GaNaSrTe3 in Imm2, No. 44 by ML-r2SCAN+rVV10 -> estimated band gap 0.51 eV
Ca2LaNaAsBr5 in P-3m1 by ML-r2SCAN+rVV10 -> estimated band gap 1.93 eV
SrH21C13N2O11 in C2, No. 5 by ML-r2SCAN -> estimated band gap 3.19 eV
FeLaO5Si in C2/c, No. 15 by ML-r2SCAN -> estimated band gap 1.67 eV